ML estimates for materials that may not exist

When the Co(0001)/Ta2B(101) interface is calculated with ML-r2SCAN+rVV10 (remark: this method failed a lab check), the work of interfacial separation per unit area is 4.61 J m-2. We ran ML-r2SCAN+rVV10 with HSE06 band edges on the Nb2Se(001)/Ga2AsP(100) [zincblende (110)] interface (remark: this method failed a lab check) and found that its ΦBn is 1.10 eV. We ran ML-r²SCAN on CoSb on amorphous SiO2 (remark: a learned potential made the glass) and found that its work per unit area to separate the interface without relaxation is 0.04 J m-2. We ran ML-HSE06 on BaSr2Sb2 (P-3m1) and found that its predicted band-gap energy is 1.75 eV. We ran ML-r2SCAN+rVV10 with HSE06 band edges on the FePt(001)/Ag2ZnSnS4(001) interface (remark: this method failed a lab check) and found that its ΦBn is 0.35 eV. When TiRe(100) grown on ZnSe2(100) is calculated with ML-r2SCAN+rVV10 (remark: this method failed a lab check), the interface separation energy is 4.06 J m-2. We ran ML-r²SCAN on rubidium barium orthophosphate (RbBaPO4) (Pnma) and found that its hole mass is 5.0 m₀. When In3NpF7 (Cm) is calculated with ML-HSE06, the high-frequency dielectric constant is 3.63. When the (130) surface of Mo3CuB3 (Cmcm) is calculated with ML-r²SCAN, the energy of adsorption of CO (r²SCAN meta-GGA) is -2.01 eV. We ran ML-r²SCAN on a-ZrWB (atomic ratio Zr:W:B = 48:7:45) (remark: a learned potential made the glass) and found that its dens. is 6.92 g/cm3. When a fluorine-for-sulfur substitution in Na2BeGeS4 (I-4) is calculated with ML-r2SCAN with HSE06 band edges (remark: further charges may be stable), the charge-state transition level (+/0) referenced to the VBM is 1.89 eV. We ran ML-r2SCAN+rVV10 on a-Al–Sn–In–Zn–O (17.5 at.% Al, 9.4 at.% Sn, 7.8 at.% In, 4.3 at.% Zn and 61 at.% O) (remark: a learned potential made the glass) and found that its Young's modulus of elasticity is 131 GPa. We ran ML-r²SCAN on the (010) surface of Mn2Ti2O7 (C2/m) and found that its ionization energy is 6.01 eV. When Lu4HfTi2O12 (C2/m) is calculated with ML-HSE06, the predicted band-gap energy is 4.66 eV. When t-ZrO2(001)/TeO2(101) is calculated with ML-r2SCAN+rVV10 with HSE06 band edges, the ΔEv (ZrO2 relative to TeO2) is -1.06 eV. When the (112) surface of Ca2Au3GaAl4 (P-4m2) is calculated with ML-r²SCAN, the WF is 3.95 eV. We ran ML-r²SCAN on the (011) surface of Ca2NpVO6 (P212121) and found that its ionization energy is 2.94 eV. We ran ML-HSE06 on Li4Sr2BeGe2N6 (C2/m) and found that its predicted band-gap energy is 3.81 eV. We ran ML-r²SCAN on SrLaCoO4 (Pm) and found that its ΔHf is -2.70 eV per atom. We ran ML-r2SCAN with HSE06 band edges on the ScSi–diamond(110) interface (remark: this method failed a lab check) and found that its ΦBn is 4.29 eV. We ran ML-HSE06 + spin-orbit coupling on In0.75Ga0.25As0.4375P0.5625/In0.25Ga0.75As0.6875Sb0.3125 on GaP(001) (remark: this method failed a lab check) and found that its ΔEv (In0.75Ga0.25As0.4375P0.5625 relative to In0.25Ga0.75As0.6875Sb0.3125) is -0.67 eV. When Ir(001) on YPO4(100) (zircon structure) is calculated with ML-r2SCAN+rVV10 with HSE06 band edges, the ΦBn is 4.26 eV. When the PtSn–F-terminated diamond(111) interface is calculated with ML-r²SCAN, the interfacial energy γ is -4.69 J m-2. When the (001) surface of Rh4Be3 (I4/mmm) is calculated with ML-RPBE, the RPBE-calculated oxygen adsorption energy ΔE_O* is 0.33 eV. When Ba2CoO3 (Immm) is calculated with ML-HSE06, the high-frequency dielectric constant is 4.28. When La3NiSb (Pnma) is calculated with ML-r2SCAN+rVV10, the predicted band-gap energy is 0.00 eV. When PbSe(110) grown on TlBiS2(10-14) is calculated with ML-r2SCAN+rVV10 (remark: this method failed a lab check), the interface separation energy is 0.59 J m-2. When Hf3SeN (Cmcm) is calculated with ML-r²SCAN, the compression modulus is 171 GPa. We ran ML-r2SCAN+rVV10 with HSE06 band edges on RbLaO2(0001)/monoclinic BiVO4(110), fit 3 and found that its ΔEv (RbLaO2 relative to BiVO4) is 1.53 eV. When amorphous As24Se22Te54 is calculated with ML-r2SCAN with HSE06's shift (remark: a learned potential made the glass; this method failed a lab check), the predicted Eg (Tauc) is 0.77 eV. When an amorphous SiO2–HfO2 dielectric stack incorporating a layer of Mg–P–O with cation fractions of 75% Mg and 25% P is calculated with ML-r²SCAN (remark: a learned potential made the glass; this method failed a lab check; the HfO2 is largely crystalline), the threshold voltage shift is -0.314 V. We ran ML-r2SCAN+rVV10 on W2B(001) grown on WSe2(0001) (remark: this method failed a lab check) and found that its interface separation energy is 1.42 J m-2.